Predictions of a model fitted to DFT for known or invented materials:

With ML-r2SCAN meta-GGA, we obtain for Cd2BiSbO6 [C2/m] an absolute infrared intensity of the most intense band of 1415 km/mol.
Calculations on Mg4O3S [Pmm2, No. 25] with ML-r²SCAN+rVV10 and r²SCAN yield an absolute infrared intensity of the most intense band of 876 km/mol.